Estimated by a model fitted to DFT

* BaMg2P2(0001) (P-3m1)/ZrMo2O8(20-1) (C2/c): ML-estimated r²SCAN+rVV10 work of separation 1.16 J/m²
* Rh(111)/YAlO3(010): ML-estimated r²SCAN+rVV10 (remark: this method failed a lab check: a work of adhesion's change between two substrates) work of separation 2.26 J/m²
* Na2HgO2(001) (I4/mmm)/K2PdCl6(100) (Fm-3m): ML-estimated r²SCAN+rVV10 work of separation 0.3 J/m²
* Fm-3m InTe(100) on Fdd2 Sr3P4(100): ML-estimated r²SCAN+rVV10 (remark: this method failed a lab check: work of separation) work of separation 0.95 J/m²
* Y(0001)/PtCoO2(11−20): ML-estimated r²SCAN+rVV10 (remark: this method has passed no lab check, and failed one on pairs that react) work of separation 4.74 J/m²
* I4/mcm Fe2B(211) on I41/amd Mo2N(101): ML-estimated r²SCAN+rVV10 work of separation 4.87 J/m²
* Be(0001) (P63/mmc)/FeB(210) (Pnma): ML-estimated r²SCAN+rVV10 work of separation 3.62 J/m²
* Al3Sc(111)/Ti-terminated Ti2AlN(0001): ML-estimated r²SCAN+rVV10 (remark: this method has passed no lab check, and failed one on pairs that react) work of separation 3.82 J/m²